Estimated by a model fitted to DFT

crystal; space group; system; method; result
cubic diamond (carbon); -; hydrogen–potassium defect pair (H(i)–K(i)); ML-hybrid DFT (HSE06); binding energy (positive if they attract) (H_i(+1) + K_i(+1) → H_i–K_i(+2)) -0.56 eV
3C-SiC; F-43m; Au on Si's site next to O on C's site; ML-hybrid DFT (HSE06); binding energy (positive if they attract) (Au_Si(-2) + O_C(+2) → Au_Si–O_C(0)) 3.46 eV
α-quartz germanium dioxide; -; lanthanum–copper defect pair (La(Ge)–Cu(i)); ML-hybrid DFT (HSE06); binding energy (positive if they attract) (between neutral defects) 4.55 eV
gallium arsenide (GaAs); -; copper–fluorine defect pair (Cu(Ga)–F(i)); estimated hybrid DFT (HSE06); binding energy (positive if they attract) (Cu_Ga(-1) + F_i(-1) → Cu_Ga–F_i(-2)) -0.06 eV
HZO (HfZrO4); Pc; beryllium–silicon defect pair (Be(Zr)–Si(Zr)), ordered alloy; ML-hybrid DFT (HSE06); binding energy (positive if they attract) (Be_Zr(+1) + Si_Zr(+1) → Be_Zr–Si_Zr(+2)) 0.93 eV
monoclinic hafnium oxide; P21/c; manganese–yttrium defect pair (Mn(Hf)–Y(Hf)); estimated hybrid DFT (HSE06); binding energy (positive if they attract) (Mn_Hf(+1) + Y_Hf(-1) → Mn_Hf–Y_Hf(0)) 0.43 eV
diamond-cubic Ge; Fd-3m; C on Ge's site next to interstitial N; surrogate hybrid DFT (HSE06); binding energy (positive if they attract) (C_Ge(0) + N_i(0) → C_Ge–N_i(0)) 0.98 eV
cubic yttrium oxide; -; potassium–lutetium defect pair (K(Y)–Lu(Y)); ML-estimated hybrid DFT (HSE06); binding energy (positive if they attract) (K_Y(+1) + Lu_Y(0) → K_Y–Lu_Y(+1)) 0.36 eV
2H-MoS2; P63/mmc; C on S's site next to In on Mo's site; ML-predicted hybrid DFT (HSE06); binding energy (positive if they attract) (C_S(0) + In_Mo(-1) → C_S–In_Mo(-1)) 0.46 eV
monoclinic zirconia; -; vacancy–sodium defect pair (V(Zr)–Na(i)); estimated hybrid DFT (HSE06); binding energy (positive if they attract) (v_Zr(-4) + Na_i(+1) → v_Zr–Na_i(-3)) 3.02 eV
CuAu-I ordered InGaAs2; P-4m2; nitrogen–tin defect pair (N(As)–Sn(Ga)), ordered alloy; ML-hybrid DFT (HSE06); binding energy (positive if they attract) (N_As(0) + Sn_Ga(+1) → N_As–Sn_Ga(+1)) 0.06 eV
zinc-blende SiGe; -; indium–nitrogen defect pair (In(Ge)–N(Si)), ordered alloy; estimated hybrid DFT (HSE06); binding energy (positive if they attract) (between neutral defects) 1.66 eV
silicon (Si); -; boron–scandium defect pair (B(Si)–Sc(Si)); ML-predicted hybrid DFT (HSE06); binding energy (positive if they attract) (B_Si(-1) + Sc_Si(0) → B_Si–Sc_Si(-1)) 0.46 eV
rutile tin dioxide; #136; complex formed by a Re substitutional on Sn and an interstitial N atom; ML-predicted hybrid DFT (HSE06); binding energy (positive if they attract) (Re_Sn(+1) + N_i(0) → Re_Sn–N_i(+1)) 1.59 eV
zirconium silicate (ZrSiO4); I41/amd; tungsten–vacancy defect pair (W(Si)–V(O)); ML-estimated hybrid DFT (HSE06); binding energy (positive if they attract) (between neutral defects) 1.61 eV
hexagonal boron nitride; -; nitrogen–fluorine defect pair (N(B)–F(i)); ML-estimated hybrid DFT (HSE06); binding energy (positive if they attract) (between neutral defects) 3.95 eV
alpha-Al2O3; R-3c; Sn on Al's site next to interstitial Ni; ML-hybrid DFT (HSE06); binding energy (positive if they attract) (Fermi level at the conduction band's bottom) 0.85 eV
hexagonal lanthanum oxide; -; phosphorus–phosphorus defect pair (P(La)–P(O)); surrogate hybrid DFT (HSE06); binding energy (positive if they attract) (between neutral defects) 2.21 eV
alpha-quartz silica; -; copper–silicon defect pair (Cu(Si)–Si(i)); ML-estimated hybrid DFT (HSE06); binding energy (positive if they attract) (between neutral defects) 9.48 eV
2H-tungsten diselenide; -; copper–hydrogen defect pair (Cu(W)–H(i)); ML-estimated hybrid DFT (HSE06); binding energy (positive if they attract) (Cu_W(-2) + H_i(0) → Cu_W–H_i(-2)) 1.39 eV
beta-gallium oxide; C2/m; carbon–vacancy defect pair (C(O)–V(Ga)); estimated hybrid DFT (HSE06); binding energy (positive if they attract) (C_O(0) + v_Ga(-3) → C_O–v_Ga(-3)) 0.29 eV
cubic boron arsenide; F-43m; cadmium–silicon defect pair (Cd(B)–Si(B)); ML-predicted hybrid DFT (HSE06); binding energy (positive if they attract) (between neutral defects) 1.79 eV
magnesium oxide (MgO); -; iodine–copper defect pair (I(O)–Cu(i)); surrogate hybrid DFT (HSE06); binding energy (positive if they attract) (I_O(+1) + Cu_i(+1) → I_O–Cu_i(+2)) 0.02 eV
wurtzite GaN; P63mc; Cd on Ga's site next to interstitial Ni; surrogate hybrid DFT (HSE06); binding energy (positive if they attract) (between neutral defects) 2.26 eV
bixbyite indium oxide; -; sulfur–oxygen defect pair (S(O)–O(i)); surrogate hybrid DFT (HSE06); binding energy (positive if they attract) (S_O(0) + O_i(0) → S_O–O_i(0)) 0.95 eV
indium phosphide (InP); -; arsenic–potassium defect pair (As(In)–K(In)); ML-predicted hybrid DFT (HSE06); binding energy (positive if they attract) (Fermi level at mid-gap) 1.49 eV
zinc oxide (ZnO); -; silver–nickel defect pair (Ag(Zn)–Ni(i)); surrogate hybrid DFT (HSE06); binding energy (positive if they attract) (Ag_Zn(0) + Ni_i(+2) → Ag_Zn–Ni_i(+2)) 0.54 eV
wurtzite AlN; P63mc; Br on N's site next to Hf on Al's site; surrogate hybrid DFT (HSE06); binding energy (positive if they attract) (Br_N(+2) + Hf_Al(+1) → Br_N–Hf_Al(+3)) -1.17 eV
disilicon dinitride oxide (Si2N2O); Cmc21; vacancy–hydrogen defect pair (V(N)–H(i)); estimated hybrid DFT (HSE06); binding energy (positive if they attract) (Fermi level at the valence band's top) -0.53 eV
rutile TiO2; P42/mnm; Li on Ti's site next to Sn on Ti's site; ML-hybrid DFT (HSE06); binding energy (positive if they attract) (Li_Ti(-1) + Sn_Ti(0) → Li_Ti–Sn_Ti(-1)) 0.03 eV